Neural-network predictions for materials that may not exist (not simulated directly).

With ML-r²SCAN, we obtain for AlTa on amorphous HfO2 with 2 O/nm² between them (remark: a learned potential made the glass) a work of adhesion W_ad for rigid separation of 2.9 J/m².

With ML-r²SCAN on a learned potential's paths, we obtain for tin vacancy hopping in Sn₄Ge₄As₂Se₄S₇ (P2₁/c, no. 14) (ion charge: 1, path: the easiest) a barrier height for migration of 1.0 eV.

With ML-r²SCAN, we obtain for intermetallic ScIr₂Au₂ (P6̄2m, no. 189) a G-modulus of 61 GPa.

With ML-r²SCAN+rVV10, we obtain for a-C₈₆H₁₄ (mass density 2.401 g cm⁻³) (remark: a learned potential made the glass) a per-atom formation energy of 0.5 eV atom⁻¹.

Calculations on a-As₂₇Ge₂₂S₅₁ with ML-HSE (remark: a learned potential made the glass) yield an estimated bandgap without tail states of 2.5 eV.

With ML-r²SCAN, we obtain for strontium hafnium oxide (Sr₆HfO₈) (Fmm2, no. 42) (remark: without LO-TO splitting) a highest-frequency Γ mode without LO–TO splitting of 567 cm^-1.

With ML-HSE, we obtain for strontium vanadium oxide (SrV₆O₁₆) (Cc, no. 9) a high-frequency dielectric constant of 4.4.

With ML-HSE, we obtain for intermetallic Ba₂Sn (1 2 1) (Pnma, no. 62) (from the bulk band edges) a VBM depth below vacuum of 2.6 eV.

With ML-r²SCAN, quasi-harmonic to first order, we obtain for FeTiSbO₆ (P4₂nm, no. 102) an average linear CTE at 300 K (r2SCAN) of 5 ppm/K.

With ML-r²SCAN, we obtain for a (101̄1)-oriented surface of lanthanum chromium copper germanide (La₂CrCuGe₂) (P6̄m2, no. 187) a workfunction of 3.1 eV.

With ML-r²SCAN+rVV10, we obtain for a hexagonal Ti₂InN(0001)/monoclinic CuAl(101̄) junction (remark: this method failed a lab check) a work of separation of 3.8 J/m².

Calculations on a (0 0 1)-oriented surface of dysprosium vanadium nickel oxide (Dy₃V₂₄NiO₃₈) (Pnma, no. 62) with ML-r²SCAN+U+rVV10 (remark: 4f levels left out) yield a VBM depth below vacuum of 4.2 eV.